Values estimated by a neural network for real and hypothetical materials

ordered Al0.25In1.75Se3 (#9) / ML-r2SCAN+rVV10 and r2SCAN / largest thin-film piezoelectric coefficient e_31,f: 0.26 C m⁻²
Na2PtSe2 (Cmc21) / ML-r2SCAN / largest thin-film piezoelectric coefficient e_31,f: 0.13 C m⁻²
ordered MgTe0.5S0.5 (#115) / ML-r2SCAN+rVV10 and r2SCAN / largest thin-film piezoelectric coefficient e_31,f: 0.24 C m⁻²
Ba2BiAlS5 (#36) / ML-r2SCAN+rVV10 and r2SCAN / largest thin-film piezoelectric coefficient e_31,f: 0.4 C m⁻²
GaMoO4 (#109) / ML-r2SCAN+U and HSE06 / largest thin-film piezoelectric coefficient e_31,f: 0.9 C m⁻²
AgMg2InSe4 (I-42m) / ML-r2SCAN+rVV10 and r2SCAN / largest thin-film piezoelectric coefficient e_31,f: 0.25 C m⁻²
Zn2Ge3O8 (#121) / ML-r2SCAN / largest thin-film piezoelectric coefficient e_31,f: 0.12 C m⁻²
CaSi6N8 (Imm2) / ML-r2SCAN / largest thin-film piezoelectric coefficient e_31,f: 1.1 C m⁻²
Zr3Ni4Sb2As2 (I-42m) / ML-r2SCAN / largest thin-film piezoelectric coefficient e_31,f: 0.12 C m⁻²
La3BaGaS7 (#173) / ML-r2SCAN and HSE06 / largest thin-film piezoelectric coefficient e_31,f: 1.1 C m⁻²
TmHO (#216) / ML-r2SCAN / largest thin-film piezoelectric coefficient e_31,f: 0.16 C m⁻²
GaGeAsSe (#156) / ML-r2SCAN+rVV10 and r2SCAN / largest thin-film piezoelectric coefficient e_31,f: 0.13 C m⁻²
Fe2VO4(AsO4) (#119) / ML-r2SCAN / largest thin-film piezoelectric coefficient e_31,f: 0.6 C m⁻²
CaMoTaO6 (P312) / ML-r2SCAN and HSE06 / largest thin-film piezoelectric coefficient e_31,f: 0.8 C m⁻²
YBiS3 (#160) / ML-r2SCAN+rVV10 and r2SCAN / largest thin-film piezoelectric coefficient e_31,f: 0.9 C m⁻²
Sc3BSe6 (#160) / ML-r2SCAN+rVV10 and r2SCAN / largest thin-film piezoelectric coefficient e_31,f: 0.28 C m⁻²
RbCuO4 (#19) / ML-r2SCAN+rVV10 and r2SCAN / largest thin-film piezoelectric coefficient e_31,f: 0.09 C m⁻²
Cs3SbSe4 (#217) / ML-r2SCAN+rVV10 and r2SCAN / largest thin-film piezoelectric coefficient e_31,f: 0.4 C m⁻²
Ca4Zn4O11 (#6) / ML-r2SCAN+U and HSE06 / largest thin-film piezoelectric coefficient e_31,f: 0.6 C m⁻²
AgGaTeS (#9) / ML-r2SCAN / largest thin-film piezoelectric coefficient e_31,f: 0.29 C m⁻²
Be2Al3BS8 (#81) / ML-r2SCAN+rVV10 and r2SCAN / largest thin-film piezoelectric coefficient e_31,f: 0.18 C m⁻²
GaNiIO6 (P312) / ML-r2SCAN / largest thin-film piezoelectric coefficient e_31,f: 0.20 C m⁻²
MnV4O12 (#1) / ML-r2SCAN+U and HSE06 / largest thin-film piezoelectric coefficient e_31,f: 0.6 C m⁻²
RuO2(SeO3) (#9) / ML-r2SCAN / largest thin-film piezoelectric coefficient e_31,f: 1.4 C m⁻²